| compound | symmetry | functional | formation energy per atom [eV per atom] |
|---|---|---|---|
| Pb23Th4MoO32 | Cmmm | ML-r2SCAN meta-GGA | -1.76 |